# Surrogate-model predictions for real and hypothetical materials

Cu₂CaO₃ (Pmmn), (001) face, from the bulk band edges
functional: ML-r2SCAN meta-GGA
ionization energy: 2.41 eV

ordered NiIn₀.₅Al₀.₅ (P4/mmm), (001) face
functional: ML-r2SCAN meta-GGA
work function: 3.86 eV

zinc-blende AlSb(100) on a fcc Cu(111) substrate
functional: ML-r²SCAN+rVV10
remark: this method failed a lab check
work of separation: 2.04 J/m²

YSbF₈ (P2₁/m)
functional: ML-r2SCAN meta-GGA
shear modulus: 24.5 GPa

PdPb₄S₄ (R3m), (11-20) face
functional: ML-r2SCAN meta-GGA
work function: 4.23 eV

Sc12Co6Te (Im-3)
functional: ML-r2SCAN meta-GGA
predicted band gap: 0.00 eV

TiPt₃ (P6₃/mmc)
functional: ML-r2SCAN meta-GGA
bulk modulus: 259 GPa

melt-quenched amorphous Se₀.₈₆As₀.₁₄
functional: an ML model of a learned potential
density: 4.13 g/cm³

amorphous SiO₂/HfO₂ interface modified by an oxide layer of 75 at.% Ga and 25 at.% In on a cation basis
functional: ML-r2SCAN meta-GGA
remark: a learned potential made the glass; this method failed a lab check; the HfO2 is largely crystalline
threshold shift: 0.047 V

ThLa₂Si₆CN₁₀ (Cmm2)
functional: ML-r2SCAN meta-GGA
bulk modulus: 180 GPa

Zr₃YTeC₃ (P4₁22)
functional: ML-r2SCAN meta-GGA
energy of formation: -0.91 eV/atom

GaSb/GaAs0.1875Sb0.8125 on InP(110)
functional: ML-HSE06 with spin–orbit coupling
remark: this method failed a lab check
electron barrier from the first layer into the second: -0.03 eV

ScAl₃/In₂AsP(110) interface
functional: ML-r2SCAN meta-GGA
interface energy: 0.44 J/m²

monolayer MoSSe (S side down) on Pb(100)
functional: ML-r²SCAN+rVV10 with HSE06 band edges
remark: this method failed a lab check
electron barrier: 0.27 eV

CrTiB₂O₆ (P1)
functional: ML-r²SCAN+U and HSE06
static permittivity: 10.5

SnPd₂Cl₆ (C2/m)
functional: ML-r²SCAN+U
hole mass: 2.71 m_e

P21/c HfO2(11-1) on P42/mnm GeO2(100)
functional: ML-r²SCAN+rVV10 with HSE06 band edges
valence offset (film less substrate): 0.61 eV

melt-quenched amorphous Ga₀.₃₅In₀.₂₅Sn₀.₂Zn₀.₂O₁.₅
functional: ML-r²SCAN+rVV10
remark: a learned potential made the glass
density: 6.09 g/cm³

Pt3Tc on amorphous Al2O3 with 7 O/nm² between them
functional: ML-r2SCAN meta-GGA
remark: a learned potential made the glass; this method failed a lab check
effective work function: 6.40 eV

Na3CaSc3Hg2Br18 (C2)
functional: ML-r²SCAN+rVV10
predicted band gap: 2.73 eV

monolayer GaS on Pt(110)
functional: ML-r²SCAN+rVV10 with HSE06 band edges
remark: this method failed a lab check
electron barrier: 1.03 eV

ordered Cd₀.₈₇₅Zn₀.₁₂₅S (F-43m), (100) face, from the bulk band edges
functional: ML-HSE06 hybrid DFT
ionization energy: 6.18 eV

Ca2CoTi2O7 (P-421m), (101) surface
functional: ML-r2SCAN meta-GGA
ionization energy: 4.33 eV

Fm-3m TaC(100) on Fm-3m BaF2(111)
functional: ML-r²SCAN+rVV10 with HSE06 band edges
remark: this method failed a lab check
electron barrier: 2.05 eV